Surrogate-model predictions

Molybdenum hopping between interstitial positions in C1 Si1 (F-43m, cubic) (3C, q=+2) was studied in ML-estimated HSE06 hybrid DFT, where its migration barrier equals 2.64 eV.